Estimates, from a fitted model

Columns: ML-estimated refractive index n; ML-estimated energy of formation [eV/atom]; ML-estimated Debye temperature [K]; ML-estimated static dielectric constant; ML-estimated bandgap [eV]
Cd(YH3)2Br2 2.1, -0.86, 260, 13.5, 3.12
Pb0.552Ca0.273Sr0.175Br0.4Cl1.6 2.0, -1.83, 160, 18.5, 4.19
CuH$_{4}$NF$_{3}$ 1.5, -1.21, 350, 5.1, 3.78
KZnCl$_{3}$ 1.6, -1.82, 200, 7.1, 6.01
Ca$_{9}$Cu$_{4}$Si$_{6}$B$_{2}$O$_{28}$ 1.7, -2.92, 520, 8.9, 3.34
Ca$_{2}$MgV$_{2}$(H$_{2}$O$_{5}$)$_{2}$ 1.8, -2.35, 490, 9.0, 3.46
Ti$_{2}$Cu(SbO$_{5}$)$_{2}$ (P2$_{1}$/c, no. 14) 2.2, -2.19, 550, 21.8, 2.40
Rb$_{2}$PtI$_{3.6}$Cl$_{2.4}$ 2.4, -1.08, 130, 8.0, 1.44
Te$_{2}$ZnO$_{5}$ 2.1, -1.31, 260, 17.3, 3.57
KHSeO4 1.5, -1.27, 270, 6.0, 5.06
Ba2GaSnN 3.2, -0.74, 210, 24.2, 0.42
ZnH$_{4}$(ClO)$_{2}$ (C2/m, no. 12) 1.6, -1.18, 260, 6.3, 6.36
RbGd(WSe$_{4}$)$_{2}$ 2.9, -0.85, 150, 11.5, 1.38
ZrCaSi$_{2}$S$_{7}$ 2.4, -1.37, 310, 12.5, 2.69
BaRuF$_{6}$ 1.6, -2.86, 280, 8.5, 2.28
Ca$_{3}$Al$_{2}$Pd$_{3}$O$_{12}$ (Ia-3d, no. 230) 2.3, -2.20, 570, 9.9, 1.92